These calculated values have been blurred a little, so none is exact

[approximate HSE06] monoclinic ZrO2, one Si atom in place of a host Zr atom and Ta substituting for Zr side by side: neutral-state association energy = 0.41 eV
[approximate HSE06] theta-Al2O3, substitutional Si on the Al sublattice next to the O vacancy: charge-conserving binding energy for Si_Al(-1) + v_O(0) → Si_Al–v_O(-1) = 1.35 eV
[approximate HSE06] polar orthorhombic HfO2, nearest-neighbour configuration of Al at a site normally held by Hf and one Ta atom in place of a host Hf atom: binding energy of the pair in charge state -1 = 0.05 eV
[approximate HSE06] 4H-SiC, Cl in place of one C atom next to a C vacancy (remark: Cl_C–v_C(+1) has rearranged away from the named sites): +2/+1 ionization level above the VBM = 1.3 eV
[approximate HSE06] wurtzite GaN, one B atom in place of a host Ga atom adjacent to Mn substituting for Ga: energy gain upon B_Ga(0) + Mn_Ga(+1) → B_Ga–Mn_Ga(+1) = 0.37 eV
[approximate HSE06] silicon, single C interstitial next to N substituting for Si: 0/-1 level below the conduction band minimum = -0.1 eV
[approximate HSE06] hafnon, HfSiO4, B_Si-N_O pair (remark: B_Si–N_O(+1) has rearranged away from the named sites): energy of the +1/-1 transition above the valence band top = 2.59 eV
[approximate HSE06] bixbyite In2O3, substitutional Ga on the In site and Ga occupying one In site on neighbouring sites: location of ε(+1/0) above the valence band edge = 0.59 eV
[approximate HSE06] monoclinic Ga2O3, S on the O sublattice and interstitial Ga on neighbouring sites: binding energy in the neutral charge state = 0.06 eV